Estimates for ideal, clean interfaces

| Compound | Theory | Remark | W_sep [J/m^2] |
|---|---|---|---|
| orthorhombic Ca3Ti2O7(110)/rhombohedral SrCN2(01-12) interface | estimated r2SCAN+rVV10 | - | 0.83 |
| trigonal Ta2C(10-10)/tetragonal GeO2(110) interface | estimated r2SCAN+rVV10 | this method failed a lab check: work of separation | 3.63 |
| tetragonal IrO2(110)/orthorhombic MgSiN2(100) interface | estimated r2SCAN+rVV10 | this method failed a lab check: work of separation | 2.57 |
| TiAl(101) on LaPO4(010) (monazite structure) | estimated r2SCAN+rVV10 | this method failed a lab check: a work of adhesion's change between two substrates | 1.04 |
| cubic Co2MnSn(100)/tetragonal TiAl(001) interface | estimated r2SCAN+rVV10 | - | 5.53 |
| cubic VH2(111)/cubic YSb(100) interface | estimated r2SCAN+rVV10 | - | 1.22 |
| P42/mnm IrO2(110) on I4/mmm La2BiO2(103) | estimated r2SCAN+rVV10 | - | 2.23 |
| orthorhombic HfGe2(010)/cubic Ta(110) interface | estimated r2SCAN+rVV10 | - | 4.58 |
| P63/mmc Cr2AlC(0001) on P-43m Cu3VS4(110) | estimated r2SCAN+rVV10 | this method failed a lab check: work of separation | 2.77 |
| Fm-3m SnTe(110) on F-43m CdTe(110) | estimated r2SCAN+rVV10 | - | 0.58 |
| tetragonal V8N(100)/tetragonal NbIr(110) interface | estimated r2SCAN+rVV10 | - | 5.58 |
| YAlO3(100) covered by Pd(111) | estimated r2SCAN+rVV10 | this method failed a lab check: a work of adhesion's change between two substrates | 1.42 |
| orthorhombic Pd2B(101)/orthorhombic AlInN2(100) [wurtzite (11-20)] interface | estimated r2SCAN+rVV10 | this method failed a lab check: work of separation | 2.09 |
| Pm-3m LaSn3(100) on Fm-3m LaBi(100) | estimated r2SCAN+rVV10 | - | 1.35 |
| hexagonal TaSi2(0001)/orthorhombic ScSi(010) interface | estimated r2SCAN+rVV10 | - | 3.22 |
| rhombohedral SmSI(0001)/cubic CaF2(111) interface | estimated r2SCAN+rVV10 | - | 0.21 |
| monoclinic TiO(20-1)/cubic Ag(111) interface | estimated r2SCAN+rVV10 | - | 1.83 |
| trigonal PtTe2(0001)/rhombohedral RbLuS2(0001) interface | estimated r2SCAN+rVV10 | this method failed a lab check: work of separation | 0.29 |
| cubic CaS(100)/trigonal SiO2(10-10) interface | estimated r2SCAN+rVV10 | - | 1.44 |
| trigonal Ti2O(10-10)/orthorhombic AgCd2GaS4(010) interface | estimated r2SCAN+rVV10 | this method failed a lab check: work of separation | 2.74 |
| cubic Ti3AlN(100)/tetragonal BaTiO3(100) interface | estimated r2SCAN+rVV10 | this method failed a lab check: work of separation | 3.78 |
| rhombohedral Zr3O(0001)/rhombohedral CaSnO3(0001) interface | estimated r2SCAN+rVV10 | this method failed a lab check: work of separation | 2.23 |
| cubic BaNbO3(100)/cubic AgCl(100) interface | estimated r2SCAN+rVV10 | this method failed a lab check: work of separation | 1.43 |
| ReB2(10−10) covered by Mg(0001) | estimated r2SCAN+rVV10 | this method has passed no lab check, and failed one on pairs that react | 3.05 |
| tetragonal Pb2ZrTiO6(110) [perovskite (100)]/orthorhombic Sr2Ta2O7(010) interface | estimated r2SCAN+rVV10 | - | 1.3 |
| cubic ZrMo2(100)/cubic LaPt2(110) interface | estimated r2SCAN+rVV10 | - | 3.74 |
| MoB2(01−12) covered by Ce(111) | estimated r2SCAN+rVV10 | this method has passed no lab check, and failed one on pairs that react | 3.66 |
| cubic Si(110)/cubic RbI(110) interface | estimated r2SCAN+rVV10 | - | 0.41 |
| hexagonal HfB2(11-20)/rhombohedral GeSb2Te4(0001) interface | estimated r2SCAN+rVV10 | this method failed a lab check: work of separation | 1.18 |
| hexagonal NbB2(10-11)/cubic TiRe(111) interface | estimated r2SCAN+rVV10 | - | 4.17 |
| cubic YB6(111)/orthorhombic Ag2SO4(001) interface | estimated r2SCAN+rVV10 | this method failed a lab check: work of separation | 1.57 |
| P63/mmc Ti2AlN(0001) on Pm-3n Nb3Pt(111) | estimated r2SCAN+rVV10 | - | 4.38 |